Rough figures, taken from calculations and perturbed at random.

Modelling Mn in place of Al or Ga at the interface of AlAs on GaAs(001) (1.56×10¹⁴ per cm²) with approximate HSE06, one finds that the solute energy within AlAs referenced to that within GaAs is about 0.12 eV.
The approximate HSE06 value of the partitioning energy (bulk Si0.5Ge0.5 minus bulk Si) for H_i at the Si0.5Ge0.5/Si(110) heterointerface (at a coverage of 1.19 × 10¹⁴ atoms cm⁻²) (remark: the alloy is an ordered stand-in) is 0.01 eV.
Estimated solute energy within AlN referenced to that within GaN for Mn replacing Al or Ga at the interface of AlN grown on GaN(0001) (at a coverage of 2.85 × 10¹⁴ atoms cm⁻²) (remark: a nearly equal site gives another shift) (approximate r²SCAN): about -0.07 eV.
What does approximate HSE06 give for the solute energy within In0.25Ga0.75As referenced to that within GaAs of Sc in place of Ga or In at the interface of In0.25Ga0.75As on GaAs(001) (1.56×10¹⁴ per cm²)? about -0.3 eV.
Entry for H_i at the Si0.5Ge0.5/Ge(001) heterointerface (at a coverage of 1.55 × 10¹⁴ atoms cm⁻²) (remark: the alloy is an ordered stand-in): approximate HSE06 partitioning energy (bulk Si0.5Ge0.5 minus bulk Ge) = -0.10 eV.
We report the approximate HSE06 partitioning energy (bulk Ge minus bulk Si) for Cu as an interstitial at the interface of Ge on Si(111) (1.95×10¹⁴ per cm²) (remark: another sort of site lies lower) as 0.54 eV.
Using approximate HSE06, we find that the solute energy within In0.25Ga0.75N referenced to that within GaN for Be replacing Ga or In at the interface of In0.25Ga0.75N grown on GaN(0001) (at a coverage of 2.85 × 10¹⁴ atoms cm⁻²) is -0.41 eV.
Estimated partitioning energy (bulk Ge minus bulk Si) for an interfacial Mg_Ge or Mg_Si defect in the Ge/Si(111) heterostructure (at a coverage of 1.95 × 10¹⁴ atoms cm⁻²) (approximate HSE06): -0.87 eV.
The approximate r²SCAN result for the partitioning energy (bulk Si0.5Ge0.5 minus bulk Ge) of Cl_i at the Si0.5Ge0.5/Ge(001) heterointerface (at a coverage of 1.55 × 10¹⁴ atoms cm⁻²) (remark: the alloy is an ordered stand-in) is -0.1 eV.
Estimated solute energy within In0.5Ga0.5P referenced to that within GaAs for Si replacing Ga or In at the interface of In0.5Ga0.5P grown on GaAs(001) (at a coverage of 1.56 × 10¹⁴ atoms cm⁻²) (approximate r²SCAN): about -0.1 eV.
Entry for Si replacing Al or Ga at the interface of AlN grown on GaN(0001) (at a coverage of 2.85 × 10¹⁴ atoms cm⁻²): approximate r²SCAN solute energy within AlN referenced to that within GaN = about 0.74 eV.
